Estimates for ideal, clean interfaces

formula, functional, remark, ideal work of separation [J/m^2]
D0a TaNi3(001) on top of CsCl-type NdCd(110), ML-predicted r2SCAN+rVV10, -, 3.2
cubic HoTl(110) on top of tetragonal HgCdTe2(112) [zincblende (110)], ML-predicted r2SCAN+rVV10, this method failed a lab check: work of separation, 1.44
rock-salt protactinium nitride (100) on top of hexagonal yttrium diboride (10-11), ML-predicted r2SCAN+rVV10, -, 1.84
P213 PtAl(110) on P4132 Ta3Al2C(110), ML-predicted r2SCAN+rVV10, -, 4.52
C2/m MnPS3(001) on 4H SiC(0001)A, ML-predicted r2SCAN+rVV10, -, 1.58
cubic TaIr3(111) on top of cubic ScPd3(100), ML-predicted r2SCAN+rVV10, -, 4.26
trigonal SrMg2Bi2(10-11) on top of cubic lithium antimonide (100), ML-predicted r2SCAN+rVV10, -, 0.93
Pm-3m NbIr3(110) on F-43m BP(110), ML-predicted r2SCAN+rVV10, this method failed a lab check: work of separation, 3.88